Surrogate-model predictions

{"compound": "4H-SiC", "system": "In_Si-V_Si pair", "method": "ML-estimated HSE06", "remark": "shallow levels aren't counted", "ε(-2/-3) − E_V [eV]": 2.67}
{"compound": "monoclinic HfO2", "system": "Li on the Hf sublattice with the Cu_i defect as its nearest neighbour", "method": "ML-HSE06", "pair binding energy (Li_Hf(-2) + Cu_i(+2) → Li_Hf–Cu_i(0)) [eV]": 2.95}
{"compound": "α-Al2O3", "system": "complex of P replacing an Al atom and an Al vacancy", "method": "estimated HSE06", "neutral-state association energy [eV]": 9}